## YCu2 on InAs(110)
ML-r²SCAN results
specific interface energy γ$_{i}$: -0.82 J m⁻²

## Zn$_{2}$Al$_{2}$Ge [I4/mmm]
ML-r²SCAN results
bulk resistivity at room temperature: 8.9 μΩ·cm

## Y$_{6}$Sc$_{5}$Te$_{16}$ [P-3m1]
ML-r2SCAN+rVV10 results
enthalpy of formation: -1.52 eV/atom

## CaCr$_{2}$ZrO$_{6}$ [R3]
ML-r2SCAN+U results
estimated band gap E$_{g}$: 3.03 eV